| Formula | Method | Remark | Result |
|---|---|---|---|
| CdZnTe₂(001) [P4̄m2] [zincblende (100)] deposited on ThOTe(001) [P4/nmm] | ML-r2SCAN+rVV10 | this method failed a lab check | work of separation 0.31 J m-2 |
| FeGe on InAlP2(001) | ML-DFT-r2SCAN | - | interface energy per unit area 1.41 J m-2 |